{"formula": "Li3Y5Ag2Se10", "sg": "R-3m", "xc": "ML-r2SCAN", "remark": "without LO-TO splitting", "ω_max(Γ) [cm^-1]": 284}
{"formula": "cubic zirconia(110) covered by hafnium nitride (100)", "xc": "ML-r2SCAN+rVV10 with HSE06 band edges", "remark": "this method failed a lab check", "Φ_Bn [eV]": 0.57}
{"formula": "Zr4AlV6N7", "sg": "P31m", "xc": "ML-PBEsol", "bulk modulus [GPa]": 241}
{"formula": "1L-WSi2N4 on a Td-WTe2 electrode", "xc": "ML-r2SCAN+rVV10 with HSE06 band edges", "remark": "this method failed a lab check", "Φ_Bn [eV]": 1.58}
{"formula": "K5Bi5Te4S6", "sg": "P-1", "xc": "ML-r2SCAN+rVV10", "electron band mass [m_0]": 0.33}
{"formula": "Rb7LaTi8As2O24", "sg": "P-1", "xc": "ML-r2SCAN", "bulk modulus [GPa]": 42.2}
{"formula": "(20-1)-oriented Zn2AsP3O12 surface", "sg": "C2/m", "xc": "ML-r2SCAN+U", "specific surface energy [J/m^2]": 0.61}
{"formula": "BaFe2F12", "sg": "P-4m2", "xc": "ML-HSE06", "estimated E_gap [eV]": 3.25}
{"formula": "bilayer LiB(OH)4", "xc": "ML-r2SCAN+rVV10", "remark": "this method failed a lab check", "work of separation [J/m^2]": 0.574}
{"formula": "K5CuGeSe12", "sg": "R-3m", "case": "Se vacancy, in the growth that favours it most", "xc": "ML-r2SCAN with HSE06 band edges", "remark": "further charges may be stable", "E_form (E_F at midgap) [eV]": 0.39}
{"formula": "Y2Au3Al4Ge", "sg": "P-4m2", "xc": "ML-r2SCAN", "formation energy [eV atom⁻¹]": -0.71}
{"formula": "Ti2Pd3 on Si(110), with segregated Sb", "xc": "ML-r2SCAN with HSE06 band edges", "remark": "this method failed a lab check", "Φ_Bn [eV]": 0.40}
{"formula": "(104)-oriented Zr3NbMn4N8 surface", "sg": "Pm", "xc": "ML-r2SCAN", "specific surface energy [J/m^2]": 1.46}
{"formula": "1L-α-In2Se3 (tetrahedral indium down) on a bismuth(01-12) electrode", "xc": "ML-r2SCAN+rVV10 with HSE06 band edges", "remark": "this method failed a lab check", "Φ_Bn [eV]": 0.29}
{"formula": "P-31c Ti6O(10-10) on Fm-3m Na2S(111)", "xc": "ML-r2SCAN+rVV10 with HSE06 band edges", "remark": "this method failed a lab check", "Φ_Bn [eV]": 0.01}
{"formula": "amorphous Fe78Co10Nb12", "xc": "ML-r2SCAN", "remark": "a learned potential made the glass", "formation energy per atom (E_form) [eV atom⁻¹]": 0.13}